- Ca3SbN (Cmce, #64), point defect O_Sb: ML-r2SCAN+rVV10 with HSE06 band edges (remark: further charges may be stable) transition level above valence band (+1/0) 0.8 eV
- SbAs2PBr2Cl2 (P-1, #2), point defect As_i: ML-HSE06 (remark: further charges may be stable) transition level above valence band (+1/0) 1.1 eV
- ErMoO4Cl (C2/m, #12), point defect Cl_O: ML-HSE06 (remark: further charges may be stable; 4f levels left out) transition level above valence band (+1/0) 2.3 eV
- rubidium disulfide (P-62m, #189), point defect F_S: ML-HSE06 (remark: further charges may be stable) transition level above valence band (+1/0) 0.7 eV
- RbPbPO4 (P2_1/m, #11), point defect Va_O: ML-HSE06 (remark: further charges may be stable) transition level above valence band (+1/0) 2.1 eV
- ScTaCo2Sb2 (I-42d, #122), point defect Co_Sb: ML-r2SCAN+rVV10 with HSE06 band edges (remark: further charges may be stable) transition level above valence band (+1/0) 0.4 eV
- Li2CdGeTeSe3 (R-3m), Sb on Ge's site: ML-HSE06 (remark: further charges may be stable) transition level above valence band (+1/0) 0.6 eV
- NaInTe2 (R-3m, #166), point defect H_Te: ML-r2SCAN with HSE06 band edges (remark: further charges may be stable) transition level above valence band (+1/0) 0.8 eV
- KErO2 (R-3m, #166), point defect C_O: ML-r2SCAN with HSE06 band edges (remark: further charges may be stable; 4f levels left out) transition level above valence band (+1/0) 2.5 eV
- Mg5Ti3Mn3Ag6O20 (I-4, #82), point defect Va_Ti: ML-r2SCAN with HSE06 band edges (remark: further charges may be stable) transition level above valence band (+1/0) 0.4 eV
- Mg3Se2S (Cc, #9), point defect Cr_Mg: ML-HSE06 (remark: further charges may be stable) transition level above valence band (+1/0) 1.1 eV
- Mg2P2O7 (C2/m), N on O's site: ML-HSE06 (remark: further charges may be stable) transition level above valence band (+1/0) 0.3 eV
- Y2RuO5 (P4_2/m, #84), point defect O_i: ML-r2SCAN with HSE06 band edges (remark: further charges may be stable) transition level above valence band (+1/0) 0.7 eV
- SrGe(BO3)2 (R-3, #148), point defect Al_B: ML-HSE06 (remark: further charges may be stable) transition level above valence band (+1/0) 1.1 eV
- Na2HfTe3 (R-3), Br on Te's site: ML-HSE06 (remark: further charges may be stable) transition level above valence band (+1/0) 1.4 eV
- ZnN2 (Pa-3), Zn vacancy: ML-HSE06 (remark: further charges may be stable) transition level above valence band (+1/0) 0.2 eV
- Al3InGa2Sb6 (I-42d, #122), point defect Sb_i: ML-HSE06 (remark: further charges may be stable) transition level above valence band (+1/0) 0.5 eV
- ZnGa2SiAs4 (I-42m, #121), vanadium dopant on a Zn site: ML-HSE06 (remark: further charges may be stable) transition level above valence band (+1/0) 0.7 eV
- KRbSO (Pbcm, #57), point defect F_O: ML-r2SCAN with HSE06 band edges (remark: further charges may be stable) transition level above valence band (+1/0) 1.1 eV
- GeIrSe (P2_1, #4), point defect I_Se: ML-r2SCAN with HSE06 band edges (remark: further charges may be stable) transition level above valence band (+1/0) 1.0 eV
- ordered Mg0.5Cd0.5O (Cm, #8), point defect Al_Mg: ML-HSE06 (remark: further charges may be stable) transition level above valence band (+1/0) 2.4 eV
- BaPt2P3 (P2_1/c, #14), point defect H_i: ML-DD-RSH-CAM (remark: further charges may be stable) transition level above valence band (+1/0) 0.4 eV
- Be2Ge2AsSb3 (C2), Ge vacancy: ML-HSE06 (remark: further charges may be stable) transition level above valence band (+1/0) 0.0 eV
- Be2CON2 (Pmn21), F on O's site: ML-r2SCAN with HSE06 band edges (remark: further charges may be stable) transition level above valence band (+1/0) 3.0 eV